crystal	theory	remark	electron barrier [eV]
Fm-3m Ag(110) on F-43m ZnTe(110)	ML-r2SCAN+rVV10 with HSE06 band edges	this method failed a lab check	1.2
ZrTe₂(0001)/NaErS₂(101̄4) interface	ML-r2SCAN+rVV10 with HSE06 band edges	this method failed a lab check; 4f levels left out	2.4
Ni₃N(101̄1)/MgCl₂(0001) interface	ML-r2SCAN+rVV10 with HSE06 band edges	this method failed a lab check	1.6
P6/mmm TaB2(0001) on F-43m ZnS(110)	ML-r2SCAN+rVV10 with HSE06 band edges	this method failed a lab check	0.8